Surrogate-model predictions

YGa2(10-11)/Zr5Al3C(10-10) junction by estimated r2SCAN+rVV10 => interface separation energy 2.4 J/m²